Estimates from a network trained on simulations (not first-principles results).

With ML-r2SCAN, we obtain for Ti2TaRu3(001) surface (space group P4/mmm) a work function φ of 3.40 eV.
Calculations on F vacancy in KCaAlF6 (space group Imma) (in the growth that favours it most) with ML-r2SCAN with HSE06 band edges (remark: further charges may be stable) yield a formation energy ΔEf with the Fermi level at the center of the bandgap of -0.97 eV.
With ML-r2SCAN, we obtain for Mg3PdPtAu5 (space group C2/m) an estimated bandgap energy of 0.00 eV.
Calculations on the orthorhombic Ba2ZnSb2 (011)/cubic Co2MnGa (110) interface with ML-r2SCAN+rVV10 (remark: this method failed a lab check) yield a work of separation W_sep of 1.71 J m-2.
Calculations on an InGaAs (In fraction 0.375)/GaP heterostructure (substrate: GaSb(001)) with ML-HSE06 with spin–orbit coupling (remark: this method failed a lab check) yield a CBO (GaP relative to In0.375Ga0.625As) of 0.28 eV.
Calculations on V at infinite dilution in omega-phase Ti with ML-r2SCAN yield a solution energy relative to the elemental solute of 0.48 eV.
With ML-r2SCAN, we obtain for Mg(O2)2 (space group P2_1/c) a K0 of 43.6 GPa.
Calculations on Sr2Pd3In5(001) surface (space group Ibam) with ML-r2SCAN yield a surface energy σ of 0.84 J m-2.
With ML-r2SCAN+rVV10, we obtain for C18H9BO3 (space group C2/c) a shear elastic modulus of 5.8 GPa.
Calculations on ZnSn3I8 (space group R-3m) with ML-r2SCAN+rVV10 yield an estimated bandgap energy of 1.86 eV.
Calculations on LaPd4As3 (space group C2/m) with ML-r2SCAN yield a formation enthalpy of -0.74 eV per atom.
With an ML model of a learned potential, we obtain for silicon magnesium oxynitride glass (Si0.88Mg0.12O1.276N0.403) a mass density ρm of 2.52 g/cm3.